Estimates, from a fitted model

ML-estimated thermal conductivity k [W m⁻¹ K⁻¹]
Cs9CdSn2Cl15: 0.29
NiPtO2 (Pmna, no. 53): 40
Cs2Li4S3: 1.7
SiN4O12 (P21/c, no. 14): 2.2
LiTlTe (Pnma): 0.63
Bi2Te6Mo6: 1.5
Zr1.064Mn0.056Ir0.98Bi0.9: 4.1
CuRhS2 (R-3m, no. 166): 6.0